| formula | space group | case | functional | electron work function [eV] |
|---|---|---|---|---|
| Nb2Hf (11-22) | #191 | - | ML-r2SCAN meta-GGA | 3.77 |
| SrLaAg10 | Pmmm | (010) surface | ML-r2SCAN meta-GGA | 3.53 |
| Ni2CaO2 (112) | #141 | - | ML-r2SCAN meta-GGA | 4.06 |
| Hf2Ta2N3 (01-15) | #166 | - | ML-r2SCAN meta-GGA | 3.32 |
| CaMn18Fe4Si2NiRu15 (001) | #119 | - | ML-r2SCAN meta-GGA | 3.11 |
| Hf2SrN3 (0001) | #194 | - | ML-r2SCAN meta-GGA | 3.19 |
| V4Zr9S (010) | #63 | - | ML-r2SCAN meta-GGA | 3.47 |
| Nb2SiCoB3 (113) | #63 | - | ML-r2SCAN meta-GGA | 4.50 |